Estimates only: a machine-learned model predicted what each named method would give, and no value below is a calculation or measurement. Some random noise has been added.

Using ML-HSE06, we find that the association energy (> 0 is attractive) for neutral defects for the Ca-La pair (Ca_Si–La_Si) in diamond cubic Si (No. 227) is about 2.37 eV.
The binding energy (positive if they attract) (between neutral defects) that ML-HSE06 assigns to the Au-O pair (Au_i–O_Si) in Si (elemental silicon) is 2.3 eV.
The short answer is that the ML-HSE06 E$_{bind}$ (energy released on pairing) for neutral pair from neutral constituents for a substitutional fluorine atom next to a substitutional tin atom in α-germanium is 0.9 eV.
If ML-HSE06 is used for the La–Re complex (La_Si–Re_Si) in diamond cubic elemental silicon, the resulting pair binding energy (neutral defects, energy cost of separating the pair) is 2.7 eV.
The value we adopt for the ML-HSE06 pair binding energy for neutral defects (positive means attraction) of Br on Ge's site next to interstitial Sc in zinc-blende SiGe (F-43m, an ordered alloy) is about 2.65 eV.
The ML-HSE06 interstitial trapping energy for interstitial nickel added to a monovacancy with three Be substituted in its first shell in Ge (remark: all defects neutral) is 1.55 eV.
For reference, the ML-HSE06 trap binding energy (last interstitial only, all species neutral, positive if trapped) for the Cr_i defect trapped by a vacant site bordered by one N in substitutional positions in α-Ge is 4.27 eV.
For reference, the ML-HSE06 E_bind (positive if bound) for neutral pair from neutral constituents for In on Ge's site next to interstitial Mn in zinc-blende SiGe (F-43m, an ordered alloy) is about 1.7 eV.
ML-HSE06 | α-Ge containing the tantalum interstitial attached to the SbV cluster (remark: all defects neutral) | incremental interstitial binding energy | about 3.1 eV
In the ML-HSE06 description of the (Ba_Ge–B_i) defect complex in zinc-blende Si0.5Ge0.5 (atomically ordered alloy), the complex binding energy (isolated defects minus complex) for neutral defects is 3.4 eV.
